Calculated results with some random noise added

La on Hf's site in HfSiO4 (space group I41/amd) was studied in approximate hybrid DFT (HSE06), where its ε(1+/0) − Ev equals 0.17 eV.